A fitted model's guesses for materials that may not exist (not calculations).

[ML-HSE06 on a learned potential's paths] Bi₂Se₃ (R3̄m, #166), migration of the bismuth vacancy, ion charge: 3, path: the easiest: migration barrier = 1.25 eV
[ML-DFT-r2SCAN] Ag3Sc on amorphous ZrO2 (remark: a learned potential made the glass): unrelaxed work of separation = 2.44 J/m²
[ML-DFT-r2SCAN] Ba₆Cu₃Ge₃AsTe₁₆ (R3c, #161), temperature: 300: mean lattice thermal conductivity with one isotope of each element at 300 K by the Boltzmann equation in r2SCAN = 0.33 W/(m K)
[ML-DFT-HSE06] Fr₂HgGeS₄ (Pmn2₁, #31), mercury vacancy defect (VHg) (remark: further charges may be stable): transition level above valence band (0/-1) = 1.09 eV